These calculated values have been blurred a little, so none is exact

| Crystal | System | Method | Binding energy (positive if they attract) (Si_Hf(+1) + Ta_Hf(+1) → Si_Hf–Ta_Hf(+2)) [eV] |
|---|---|---|---|
| Hf0.5Zr0.5O2 in hafnia's polar orthorhombic form, with Hf and Zr in alternate (001) planes | Si-on-Hf substitution next to Ta substituting for Hf | approximate HSE06 | -0.11 |